Machine-learning estimates for real and hypothetical materials (not simulated directly)

- hexagonal ZnNb<sub>3</sub>Se<sub>6</sub> in P6<sub>3</sub>22, no. 182, neutral selenium vacancy, Se-rich growth conditions: ML-r2SCAN+D4 E<sub>form</sub> 3.24 eV
- hexagonal Mn<sub>3</sub>Al<sub>9</sub>Ge in P6<sub>3</sub>/mmc, no. 194, neutral germanium vacancy, Ge-rich growth conditions: ML-r²SCAN E<sub>form</sub> 1.18 eV
- rhombohedral LiCu<sub>3</sub>S<sub>3</sub> in R3m, no. 160, neutral copper vacancy, Cu-rich growth conditions: ML-r²SCAN E<sub>form</sub> 0.95 eV
- monoclinic PbTa<sub>2</sub>O<sub>6</sub> in P2, no. 3, neutral oxygen vacancy, O-rich growth conditions: ML-HSE06 E<sub>form</sub> 5.46 eV
- orthorhombic Lu<sub>5</sub>Se<sub>6</sub>S<sub>2</sub> in Pmmn, no. 59, neutral sulfur vacancy, S-rich growth conditions: ML-r²SCAN E<sub>form</sub> 3.89 eV
- hexagonal Mg<sub>2</sub>CaZn<sub>3</sub> in P6<sub>3</sub>/mmc, no. 194, neutral calcium vacancy, Ca-rich growth conditions: ML-r²SCAN E<sub>form</sub> 1.84 eV
- Ba3LaH9 in P3m1, neutral La vacancy, La-rich: ML-r2SCAN+rVV10 E<sub>form</sub> 5.35 eV
- orthorhombic Fe<sub>4</sub>CoB<sub>3</sub> in Cmcm, no. 63, neutral cobalt vacancy, Co-rich growth conditions: ML-r²SCAN E<sub>form</sub> 1.63 eV
- tetragonal ordered Ba<sub>0.125</sub>Ca<sub>0.875</sub>WO<sub>4</sub> in P-4, no. 81, neutral barium vacancy, Ba-rich growth conditions: ML-r2SCAN+U E<sub>form</sub> 11.05 eV
- rhombohedral TiVTa<sub>3</sub> in R-3, no. 148, neutral tantalum vacancy, Ta-rich growth conditions: ML-r2SCAN+U E<sub>form</sub> 3.08 eV
- BaHfMn9Te3N5 in #8, neutral tellurium vacancy defect, Te-rich: ML-r2SCAN+rVV10 E<sub>form</sub> 2.27 eV
- rhombohedral KBa<sub>3</sub>Pd<sub>8</sub> in R3m, no. 160, neutral barium vacancy, Ba-rich growth conditions: ML-r²SCAN E<sub>form</sub> 2.26 eV
- tetragonal TiV<sub>4</sub>W<sub>3</sub> in P-4m2, no. 115, neutral vanadium vacancy, V-rich growth conditions: ML-r²SCAN E<sub>form</sub> 2.78 eV
- orthorhombic MgAl<sub>3</sub>CdFeO<sub>8</sub> in Imm2, no. 44, neutral oxygen vacancy, O-rich growth conditions: ML-r2SCAN+U E<sub>form</sub> 4.81 eV
- cubic Ta<sub>3</sub>Zn<sub>3</sub>N in Fd-3m, no. 227, neutral zinc vacancy, Zn-rich growth conditions: ML-r²SCAN E<sub>form</sub> 1.85 eV
- Cs16Ag3Po2AsP6 in P-4, neutral Ag vacancy, Ag-rich: ML-r2SCAN+rVV10 E<sub>form</sub> 0.68 eV
- Cu8MgMn7O16 in P3m1, neutral O vacancy, O-rich: ML-r2SCAN+U E<sub>form</sub> 3.31 eV
- Gd2Si2O7 in Pnma, neutral Gd vacancy, Gd-rich: ML-r²SCAN E<sub>form</sub> 15.41 eV
- monoclinic Na<sub>2</sub>SiO<sub>3</sub> in C2/c, no. 15, neutral oxygen vacancy, O-rich growth conditions: ML-r²SCAN E<sub>form</sub> 6.00 eV
- rhombohedral GaSiTe in R-3m, no. 166, neutral tellurium vacancy, Te-rich growth conditions: ML-r²SCAN E<sub>form</sub> 2.64 eV
- orthorhombic SrAu<sub>5</sub>Al<sub>2</sub> in Immm, no. 71, neutral gold vacancy, Au-rich growth conditions: ML-r²SCAN E<sub>form</sub> 0.86 eV
- Ba4Hf2Al2O11 in P-62c, neutral O vacancy, O-rich: ML-r²SCAN E<sub>form</sub> 6.34 eV
- tetragonal Zn<sub>4</sub>PS<sub>2</sub>Br in I-4, no. 82, neutral phosphorus vacancy, P-rich growth conditions: ML-r2SCAN+rVV10 E<sub>form</sub> 3.68 eV
- NiCoGe2O6 in C2/c, neutral O vacancy, O-rich: ML-r2SCAN+U E<sub>form</sub> 3.74 eV
- orthorhombic BaNb<sub>2</sub>O<sub>4</sub> in Pbcm, no. 57, neutral oxygen vacancy, O-rich growth conditions: ML-r²SCAN E<sub>form</sub> 5.78 eV
- In2Pt2Nb in C2/c, neutral Nb vacancy, Nb-rich: ML-r2SCAN+rVV10 E<sub>form</sub> 1.81 eV
- tetragonal NaLiWO<sub>4</sub> in P4<sub>1</sub>22, no. 91, neutral oxygen vacancy, O-rich growth conditions: ML-r²SCAN E<sub>form</sub> 5.41 eV
- monoclinic ordered Hg<sub>0.4</sub>Cd<sub>0.4</sub>Zn<sub>0.2</sub>Te in C2, no. 5, neutral tellurium vacancy, Te-rich growth conditions: ML-r2SCAN+rVV10 E<sub>form</sub> 1.76 eV
- orthorhombic Li<sub>3</sub>Ti<sub>3</sub>Zn<sub>2</sub>N<sub>3</sub>O<sub>5</sub> in Pmmn, no. 59, neutral titanium vacancy, Ti-rich growth conditions: ML-r²SCAN E<sub>form</sub> 9.46 eV
- tetragonal BiAsO<sub>4</sub> in P4/n, no. 85, neutral oxygen vacancy, O-rich growth conditions: ML-HSE06+D3 E<sub>form</sub> 2.16 eV
- monoclinic Cu<sub>2</sub>ZnIn<sub>2</sub>S<sub>5</sub> in Cm, no. 8, neutral copper vacancy, Cu-rich growth conditions: ML-r2SCAN+rVV10 E<sub>form</sub> 0.38 eV
- cubic Ru<sub>2</sub>TiGa in Fm-3m, no. 225, neutral ruthenium vacancy, Ru-rich growth conditions: ML-r²SCAN E<sub>form</sub> 1.39 eV